Machine-learning estimates for possibly hypothetical materials (not calculations).

With ML-r2SCAN+rVV10, we obtain for a Va_O⁰ center in Cu₂GeAs₂O (space group Imm2, #44) (O-rich) an E_f of 2.63 eV.